Approximate values: calculated results with some random noise added.

Question: For Hf substituting for In paired with F substituting for O (Hf_In–F_O) in InGaZnO4 (IGZO) (P2/m, #10, ordered alloy), what is the binding energy E_b (isolated defects minus complex) for F_O^+ + Hf_In^+ -> (F_O-Hf_In)^2+ in approximate r2SCAN? Answer: about -0.24 eV.
Approximate r2SCAN | an O interstitial paired with antisite C on the Si sublattice (O_i–C_Si) in 4H-silicon carbide (remark: C_Si–O_i(+1) can rearrange into a lower defect; C_Si–O_i can rearrange into a lower defect) | binding energy E_b (isolated defects minus complex) for C_Si^0 + O_i^+ -> (C_Si-O_i)^+ | about 1.48 eV
If approximate HSE06 is used for S on As's site next to a vacancy of Ga in CuAu-I ordered InGaAs2 (P-4m2, an ordered alloy) (remark: v_Ga can rearrange into a lower defect), the resulting binding energy E_b (isolated defects minus complex) for Fermi energy at the conduction band edge is about 1.34 eV.
Property: binding energy E_b (isolated defects minus complex) for F_O^+ + Ga_Al^2- -> (F_O-Ga_Al)^-; system: F on O's site next to Ga on Al's site in alpha-Al2O3 (R-3c) (remark: some electrons of Ga_Al(-2) may be the host's own); approximate r2SCAN value: about 1.78 eV.
If approximate HSE06 is used for Sn on Ga's site next to Sn on Ga's site in β-Ga2O3 (C2/m), the resulting binding energy E_b (isolated defects minus complex) for Fermi energy at mid-gap is -0.40 eV.
Method: approximate HSE06; property: binding energy E_b (isolated defects minus complex) for Al_Zn^+ + Si_Zn^2+ -> (Al_Zn-Si_Zn)^3+; structure: Si substituting for Zn paired with Al substituting for Zn (Si_Zn–Al_Zn) in zincite (zinc oxide); value: -1.58 eV.
[approximate PBE0] The binding energy E_b (isolated defects minus complex) for Ca_Hf^2- + N_O^4+ -> (Ca_Hf-N_O)^2+ for N substituting for O paired with Ca substituting for Hf (N_O–Ca_Hf) in monoclinic hafnium oxide (P21/c, #14) is about 2.5 eV.
Property: binding energy E_b (isolated defects minus complex) for La_Al^0 + V_Al^3- -> (La_Al-V_Al)^3-; system: an Al vacancy paired with La substituting for Al (V_Al–La_Al) in alpha-alumina (R-3c, #167) (remark: La_Al–v_Al(-3) may not be converged; La_Al–v_Al can rearrange into a lower defect; v_Al can rearrange into a lower defect); approximate PBE0 value: 0.65 eV.
Approximate r2SCAN predicts the binding energy E_b (isolated defects minus complex) for W_Hf^+ + Y_Zr^- -> (W_Hf-Y_Zr)^0 for Y substituting for Zr paired with W substituting for Hf (Y_Zr–W_Hf) in HfZrO4 (HZO) (Pc, #7, ordered alloy) to be about 0.75 eV.
Note that the approximate HSE06 binding energy E_b (isolated defects minus complex) for Si_Ge^0 + Y_Ge^0 -> (Si_Ge-Y_Ge)^0 for Y substituting for Ge paired with Si substituting for Ge (Y_Ge–Si_Ge) in α-quartz germanium dioxide (P3121, #152) (remark: Si_Ge–Y_Ge can rearrange into a lower defect; Y_Ge can rearrange into a lower defect) is 0.1 eV.
